Cr2GeSb4O13 (C2/c), at 300 K
functional: ML-r2SCAN+U
lattice thermal conductivity κ_l in the c direction: 8 W/(m·K)

MnV2Se2S2 (C2/m), at 300 K
functional: ML-r2SCAN
lattice thermal conductivity κ_l in the c direction: 4 W/(m·K)

VCo4GeO9 (P4_2/mnm), at 300 K
functional: ML-r2SCAN+U
lattice thermal conductivity κ_l in the c direction: 20 W/(m·K)

SnY2S4 (P21/c), at 300 K
functional: ML-r2SCAN
lattice thermal conductivity κ_l in the c direction: 1.0 W/(m·K)

Na4As2S6 (C222), at 300 K
functional: ML-r2SCAN
lattice thermal conductivity κ_l in the c direction: 0.6 W/(m·K)

NaLiMg3Cl8 (Cm), at 300 K
functional: ML-r2SCAN+rVV10
lattice thermal conductivity κ_l in the c direction: 1.2 W/(m·K)

HgP2 (P2_1/c), at 300 K
functional: ML-r2SCAN
lattice thermal conductivity κ_l in the c direction: 1.5 W/(m·K)

CaCu3O4 (Cmmm), at 300 K
functional: ML-r2SCAN
lattice thermal conductivity κ_l in the c direction: 2.7 W/(m·K)

SrSn3Se4 (Pm), at 300 K
functional: ML-r2SCAN
lattice thermal conductivity κ_l in the c direction: 0.7 W/(m·K)

Ba2MgS3 (Pnma), at 300 K
functional: ML-r2SCAN+rVV10
lattice thermal conductivity κ_l in the c direction: 2.0 W/(m·K)

Ca2Mn(BO3)2 (P2/c), at 300 K
functional: ML-r2SCAN+U
lattice thermal conductivity κ_l in the c direction: 2.6 W/(m·K)

Na3OF (Pnma), at 300 K
functional: ML-r2SCAN
lattice thermal conductivity κ_l in the c direction: 1.7 W/(m·K)

GdTiO4 (C2/c), at 300 K
functional: ML-r2SCAN
lattice thermal conductivity κ_l in the c direction: 5 W/(m·K)

AuAlS2 (I-42d), at 300 K
functional: ML-r2SCAN
lattice thermal conductivity κ_l in the c direction: 0.6 W/(m·K)

LaYBi4SbRuO12 (P6_322), at 300 K
functional: ML-r2SCAN
lattice thermal conductivity κ_l in the c direction: 2.2 W/(m·K)

Au2HgSiSe4 (Pmn2_1), at 300 K
functional: ML-r2SCAN
lattice thermal conductivity κ_l in the c direction: 0.4 W/(m·K)